Q: What does ML-DFT-r2SCAN give for RbCr5Se8 (C2/m) (at 300 K)?
A: The lattice contribution to thermal conductivity in the isotopically pure limit is 2.64 W m⁻¹ K⁻¹.

Task: estimate the ML-r²SCAN+U result for FeBiBe2O6 (P2_1/c, monoclinic) (temperature: 300 K).
Answer: lattice contribution to thermal conductivity in the isotopically pure limit 8.3 W m⁻¹ K⁻¹

Task: estimate the ML-DFT-r2SCAN result for Ba2DyRuO6 (P21/c) (at 300 K).
Answer: lattice contribution to thermal conductivity in the isotopically pure limit 2.68 W m⁻¹ K⁻¹

Q: What does ML-DFT-r2SCAN give for AlPdCsF6 (Pnma, orthorhombic) (temperature: 300 K)?
A: The lattice contribution to thermal conductivity in the isotopically pure limit is 1.07 W m⁻¹ K⁻¹.